Sr0.5Pb0.5Zr0.25Ti0.75O3/BaZr0.5Sn0.5O3 on Sr0.5Ca0.5Zr0.5Ti0.5O3(001) | an ML model of a dielectric-dependent hybrid + SOC (remark: this method failed a lab check) | valence band step from the second layer to the first layer: 1.5 eV
KNb0.75Sb0.25O3/KTaO3 on NdGaO3(001) | an ML model of a dielectric-dependent hybrid + SOC (remark: this method failed a lab check) | valence band step from the second layer to the first layer: 0.0 eV
LaₓY₁₋ₓScO₃ (x = 0.5)/PbTiO₃ interface, pseudomorphic on NdGaO₃(001) | an ML model of a dielectric-dependent hybrid + SOC (remark: this method failed a lab check) | valence band step from the second layer to the first layer: -1.2 eV
BaₓPb₁₋ₓTiO₃ (x = 0.5)/NaSbO₃ interface, pseudomorphic on NaTaO₃(001) | an ML model of a dielectric-dependent hybrid + SOC (remark: this method failed a lab check) | valence band step from the second layer to the first layer: 2.0 eV
PbTiO₃/SrSnₓTi₁₋ₓO₃ (x = 0.5) interface, pseudomorphic on La₀.₅Bi₀.₅In₀.₅Y₀.₅O₃(001) | an ML model of a dielectric-dependent hybrid + SOC (remark: this method failed a lab check) | valence band step from the second layer to the first layer: 1.2 eV
PbZr0.5Ti0.5O3/LaAl0.5Y0.5O3 on PrScO3(001) | an ML model of a dielectric-dependent hybrid + SOC (remark: this method failed a lab check) | valence band step from the second layer to the first layer: 1.0 eV
PbZrₓTi₁₋ₓO₃ (x = 0.5)/KTaO₃ interface, pseudomorphic on SrSnS₃(001) | an ML model of a dielectric-dependent hybrid + SOC (remark: this method failed a lab check) | valence band step from the second layer to the first layer: 1.2 eV
LaScO₃/BaSnₓTi₁₋ₓO₃ (x = 0.25) interface, pseudomorphic on La₀.₅Bi₀.₅In₀.₅Y₀.₅O₃(001) | an ML model of a dielectric-dependent hybrid + SOC (remark: this method failed a lab check) | valence band step from the second layer to the first layer: -0.1 eV
β-Al₀.₅In₀.₂₅Ga₁.₂₅O₃/β-AlGaO₃ interface, pseudomorphic on β-Al₁.₂₅In₀.₅Ga₀.₂₅O₃(001) | an ML model of a dielectric-dependent hybrid + SOC (remark: this method failed a lab check) | valence band step from the second layer to the first layer: 0.2 eV
β-Al₁.₂₅In₀.₂₅Ga₀.₅O₃/β-(AlₓGa₁₋ₓ)₂O₃ (x = 0.625) interface, pseudomorphic on β-Al₁.₂₅In₀.₂₅Ga₀.₅O₃(001) | an ML model of a dielectric-dependent hybrid + SOC (remark: this method failed a lab check) | valence band step from the second layer to the first layer: 0.0 eV
Ba₀.₅Pb₀.₅Ti₀.₇₅Ge₀.₂₅O₃/PbHfₓSn₁₋ₓO₃ (x = 0.5) interface, pseudomorphic on NaNbO₃(001) | an ML model of a dielectric-dependent hybrid + SOC (remark: this method failed a lab check) | valence band step from the second layer to the first layer: 0.2 eV
PbSnO₃/SrHfₓTi₁₋ₓO₃ (x = 0.25) interface, pseudomorphic on LaGa₀.₇₅Sc₀.₂₅O₃(001) | an ML model of a dielectric-dependent hybrid + SOC (remark: this method failed a lab check) | valence band step from the second layer to the first layer: 0.6 eV
LaScO3/Y0.5Bi0.5Al0.25Sc0.75O3 on BiGa0.75In0.25O3(001) | an ML model of a dielectric-dependent hybrid + SOC (remark: this method failed a lab check) | valence band step from the second layer to the first layer: -1.0 eV
PbSnO₃/BaZrO₃ interface, pseudomorphic on BaZrO₃(001) | an ML model of a dielectric-dependent hybrid + SOC (remark: this method failed a lab check) | valence band step from the second layer to the first layer: 0.7 eV
β-Al0.5In0.5GaO3/β-AlIn0.25Ga0.75O3 on β-Ga2O3(−201) | an ML model of a dielectric-dependent hybrid + SOC (remark: this method failed a lab check) | valence band step from the second layer to the first layer: 0.5 eV
β-Al₀.₇₅In₀.₅Ga₀.₇₅O₃/β-AlGaO₃ interface, pseudomorphic on β-Al₀.₂₅Ga₁.₇₅O₃(−201) | an ML model of a dielectric-dependent hybrid + SOC (remark: this method failed a lab check) | valence band step from the second layer to the first layer: 0.5 eV
β-AlₓIn₁₋ₓGaO₃ (x = 0.5)/β-Al₀.₅In₀.₂₅Ga₁.₂₅O₃ interface, pseudomorphic on β-In₀.₂₅Ga₁.₇₅O₃(010) | an ML model of a dielectric-dependent hybrid + SOC (remark: this method failed a lab check) | valence band step from the second layer to the first layer: 0.1 eV
NaSbO₃/YScO₃ interface, pseudomorphic on SrHf₀.₂₅Ti₀.₇₅O₃(001) | an ML model of a dielectric-dependent hybrid + SOC (remark: this method failed a lab check) | valence band step from the second layer to the first layer: -0.8 eV
β-Al1.5Ga0.5O3/β-Al0.75Ga1.25O3 on β-Al0.5Ga1.5O3(010) | an ML model of a dielectric-dependent hybrid + SOC (remark: this method failed a lab check) | valence band step from the second layer to the first layer: -0.2 eV
β-(InₓGa₁₋ₓ)₂O₃ (x = 0.25)/β-(AlₓGa₁₋ₓ)₂O₃ (x = 0.375) interface, pseudomorphic on β-Al₁.₅Ga₀.₅O₃(010) | an ML model of a dielectric-dependent hybrid + SOC (remark: this method failed a lab check) | valence band step from the second layer to the first layer: 0.1 eV
SrₓCa₁₋ₓSnO₃ (x = 0.5)/SrₓPb₁₋ₓHfO₃ (x = 0.5) interface, pseudomorphic on SrTiO₃(001) | an ML model of a dielectric-dependent hybrid + SOC (remark: this method failed a lab check) | valence band step from the second layer to the first layer: -1.6 eV
PbSnO₃/LaScO₃ interface, pseudomorphic on PbSn₀.₇₅Ti₀.₂₅O₃(001) | an ML model of a dielectric-dependent hybrid + SOC (remark: this method failed a lab check) | valence band step from the second layer to the first layer: 0.5 eV
PbZrO₃/NaTaₓSb₁₋ₓO₃ (x = 0.5) interface, pseudomorphic on SrTiO₃(001) | an ML model of a dielectric-dependent hybrid + SOC (remark: this method failed a lab check) | valence band step from the second layer to the first layer: 1.6 eV
AgSbO₃/PbTiO₃ interface, pseudomorphic on SrZr₀.₂₅Ti₀.₇₅O₃(001) | an ML model of a dielectric-dependent hybrid + SOC (remark: this method failed a lab check) | valence band step from the second layer to the first layer: -0.5 eV